Machine-learning estimates, not calculations

## zinc blende ZnS, H at an interstitial site paired with a Zr-for-Zn substitution
ML-predicted HSE06 results
remark: shallow levels aren't counted
(+3/+1) level relative to the valence band maximum: 0.95 eV

## β-Ga2O3 (C2/m), Ca on Ga's site next to Si on Ga's site
ML-predicted HSE06 results
remark: shallow levels aren't counted
(+1/0) level relative to the valence band maximum: 0.53 eV

## monoclinic HZO (HfZrO₄) (Pc, monoclinic), O self-interstitial paired with a Si-for-Zr substitution, chemically ordered alloy
estimated HSE06 results
remark: shallow levels aren't counted
(+2/+1) level relative to the valence band maximum: 1.08 eV

## beta-silicon carbide, Pd-for-Si substitution paired with a P-for-C substitution
ML-estimated HSE06 results
remark: shallow levels aren't counted
(0/-1) level relative to the valence band maximum: 1.49 eV